Surrogate-model predictions

wurtzite GaN, nearest-neighbour configuration of an interstitial N atom and Cu at an interstitial site; surrogate HSE06 (remark: shallow levels aren't counted); ε(+1/0) above the valence band maximum: 1.8 eV
polar orthorhombic HfO2 (space group Pca21), W on the Hf site paired with Y in place of one Hf atom; ML-HSE06 (remark: shallow levels aren't counted); ε(-4/-5) referenced to the valence band edge: 5.52 eV
wurtzite AlN, complex of Ge on the Al site and a Nb_Al substitution; ML-predicted HSE06 (remark: shallow levels aren't counted); +3/+2 ionization level above the VBM: 2.41 eV
HfZrO4 (space group Pc), Re_Hf substitutional defect with the Ge-on-Hf substitution as its nearest neighbour, an ordered alloy; ML-HSE06 (remark: shallow levels aren't counted); transition level above valence band (-2/-3): 4.79 eV
4H-SiC, gallium substituting for silicon beside an Ag_C substitution; ML-predicted HSE06 (remark: shallow levels aren't counted); -2/-3 thermodynamic level (from VBM): 2.87 eV
hexagonal La2O3, C at an interstitial site with S at a site normally held by O as its nearest neighbour; estimated HSE06 (remark: shallow levels aren't counted); E(+4/+2) − E_VBM: 2.89 eV
quartz (SiO2) (space group P3221), single Fe atom replacing Si adjacent to the Na interstitial; ML-HSE06 (remark: shallow levels aren't counted); ε(0/-2) − E_V: 7.31 eV
bixbyite In2O3, Ca occupying one In site immediately neighbouring a single Zn atom replacing In; surrogate HSE06 (remark: shallow levels aren't counted); 0/-1 thermodynamic level (from VBM): 1.35 eV
diamond cubic Si (space group Fd-3m), Nb_Si-Cu_i complex; ML-HSE06 (remark: shallow levels aren't counted); +2/+1 ionization level above the VBM: 0.49 eV
beta-Si3N4, Y in place of one Si atom paired with substitutional Zr on the Si sublattice; surrogate HSE06 (remark: shallow levels aren't counted); position of the 0/-1 level above the VBM: 0.99 eV
α-quartz GeO2 (space group P3121), Na_Ge-Sc_Ge pair; ML-estimated HSE06 (remark: shallow levels aren't counted); transition level above valence band (-2/-3): 3.85 eV
Si2N2O (space group Cmc21), first-neighbour pair formed by one As atom in place of a host N atom and a single N vacancy; ML-HSE06 (remark: shallow levels aren't counted); E(0/-1) − E_VBM: 3.36 eV
zinc-blende GaAs (space group F-43m), Ga substituting for As next to one Ca atom in place of a host Ga atom; ML-HSE06 (remark: shallow levels aren't counted); -1/-2 thermodynamic level (from VBM): 1.08 eV
corundum (Al2O3), interstitial Cu next to interstitial O; ML-HSE06 (remark: shallow levels aren't counted); -1/-3 ionization level above the VBM: 7.84 eV
cubic BN, single C atom replacing B and substitutional Zn on the B site side by side; surrogate HSE06 (remark: shallow levels aren't counted); transition level above valence band (0/-2): 5.59 eV